Machine-learning estimates:

compound; symmetry; case; theory; result
cadmium zinc selenide CdZn4Se5; I-4m2; at a temperature of 300 K; ML-r2SCAN meta-GGA; isotopically pure lattice thermal conductivity 7.7 W/(m K)
AgFe(MoO4)2; C2/m; at a temperature of 300 K; ML-r2SCAN+U; isotopically pure lattice thermal conductivity 1.09 W/(m K)
sodium gallium rhodium sulfide Na5GaRh4S10; C2/c; at a temperature of 300 K; ML-r2SCAN meta-GGA; isotopically pure lattice thermal conductivity 2.79 W/(m K)
YSb3S6; Pmn21; temperature: 300; ML-r2SCAN+rVV10; mean lattice thermal conductivity with one isotope of each element at 300 K by the Boltzmann equation in r2SCAN 1.19 W/(m K)
BaGe7N12; R-3; at a temperature of 300 K; ML-r2SCAN meta-GGA; isotopically pure lattice thermal conductivity 6.5 W/(m K)
SrTiTeO5; Pc; at 300 K; ML-r2SCAN meta-GGA; isotopically pure lattice thermal conductivity 1.75 W/(m K)
BaVTeO6; P-31c; at a temperature of 300 K; ML-r2SCAN meta-GGA; isotopically pure lattice thermal conductivity 3.5 W/(m K)
Ca3B2N4; Pnnm; at a temperature of 300 K; ML-r2SCAN meta-GGA; isotopically pure lattice thermal conductivity 2.89 W/(m K)
barium hafnium selenide Ba4HfSe6; R-3c; at a temperature of 300 K; ML-r2SCAN+rVV10; isotopically pure lattice thermal conductivity 1.22 W/(m K)
rubidium silver vanadium sulfide RbAg2VS4; Pbcn; at a temperature of 300 K; ML-r2SCAN+rVV10; isotopically pure lattice thermal conductivity 0.42 W/(m K)
Cs7KSn4Sb8S24; P-3; temperature: 300; ML-r2SCAN+rVV10; mean lattice thermal conductivity with one isotope of each element at 300 K by the Boltzmann equation in r2SCAN 0.49 W/(m K)
LaCuSnSe3; Cmcm; -; ML-r2SCAN meta-GGA; mean lattice thermal conductivity with one isotope of each element at 300 K by the Boltzmann equation in r2SCAN 0.74 W/(m K)